Estimates, from a fitted model

Columns: ML-estimated band-gap energy [eV]; ML-estimated formation enthalpy [eV/atom]; ML-estimated fusion temperature [kelvin]; ML-estimated Young modulus [GPa]
In0.07Ga0.99As0.93P0.01 | 1.31, -0.39, 1294, 105
MnSe1.75O0.25 | 1.31, -0.70, 1126, 69
Hf0.4Ti0.6Se2 | 0.24, -1.30, 1445, 56
SnS0.09Te0.91 | 0.26, -0.32, 983, 56
CsBi2.85Fe0.15Se5 | 0.49, -0.54, 970, 34.5
Ca0.7Zn0.3S | 3.58, -1.97, 1659, 84
Li2Cu0.97Au0.03W2O8 | 2.62, -2.11, 1324, 133
SrGdAgSe2.92S0.08 | 2.12, -1.71, 1511, 67
K2Na2Zn5Sn2S11 | 2.73, -1.04, 1180, 44.7
TbZn3As3 | 0.55, -0.65, 1433, 98
KLiZrS3 | 2.42, -1.73, 1282, 56
Ba12SrTi3AgAs13 | 0.69, -1.21, 1620, 56
KTaSe2O7 | 4.52, -1.83, 1126, 57
Sr2Fe0.6Mo1.4O6 | 0.61, -2.60, 1665, 164
Mg0.92Fe2S3.95O0.05 | 0.86, -0.80, 1269, 64
BaH4I2O8 | 4.26, -1.11, 741, 38.4
Er0.75Yb0.25As2BiO8 | 3.81, -2.03, 1478, 120
H0.9Zn0.1Si1.85Ga0.15N3 | 5.59, -1.06, 1619, 216
RbTb2Li3Te5 | 1.54, -1.39, 1383, 41.2
PPdB | 0.91, -0.34, 1366, 195
Ga0.56In0.44As0.76Sb0.24 | 0.57, -0.29, 1086, 82
Al0.87Mn0.13N | 4.98, -1.52, 2324, 270
CdAg2GeSe3S | 1.66, -0.37, 1056, 40.4
Sn0.25Ti0.75O2 | 3.19, -2.92, 1871, 272
DyTaS4 | 1.58, -1.60, 1661, 75
KGaW2O8 | 4.64, -2.23, 1269, 57
NaNdGa4O8 | 4.44, -2.52, 1729, 115
Sc(KSe)3 | 2.41, -1.60, 1163, 24.9
ScCu0.95Cd0.05Ca0.01O2 | 3.87, -2.64, 1933, 127
SbSeCl | 1.96, -0.56, 664, 29.1
Na2Ni2Ge6O15 | 3.82, -1.91, 1583, 104
Sb3O6N | 3.03, -1.29, 1125, 93